Calculated results with some random noise added

HfO2 in Pca21, silicon substituting for hafnium paired with an oxygen vacancy by approximate HSE06 -> binding energy (positive if they attract) (Si_Hf(-2) + v_O(-1) → Si_Hf–v_O(-3)) 1.29 eV
wurtzite GaN, Al on the Ga site next to a Li interstitial by approximate HSE06 -> binding energy of the neutral pair 0.41 eV
θ-Al2O3, missing Al atom paired with a missing O atom by approximate HSE06 (remark: v_Al(-3) may not be converged) -> complex binding energy for total charge -2 3.22 eV
diamond cubic Si, 1NN complex of C occupying one Si site with the Te-on-Si substitution by approximate HSE06 -> binding energy when E_F lies at mid-gap 0.59 eV
monoclinic Ga2O3, first-neighbour pair formed by one S atom in place of a host O atom and O at an interstitial site by approximate HSE06 (remark: S_O–O_i(+2) has rearranged away from the named sites) -> binding energy of the pair in charge state +2 2.88 eV
wurtzite AlN in P63mc, nearest-neighbor pair of the N vacancy and a Hf atom occupying an Al site by approximate HSE06 -> stabilization energy of the pair in Hf_Al(+1) + v_N(-1) → Hf_Al–v_N(0) 2.47 eV
HfZrO4 in Pc, fluorine on the oxygen site next to scandium replacing a hafnium atom, an ordered alloy by approximate HSE06 -> reaction energy gain for F_O(-1) + Sc_Hf(-1) → F_O–Sc_Hf(-2) 0.1 eV